cubic ordered Mg$_{0.75}$Cd$_{0.25}$O [I$\bar{4}$3m] | ML-r2SCAN meta-GGA | shear modulus 98 GPa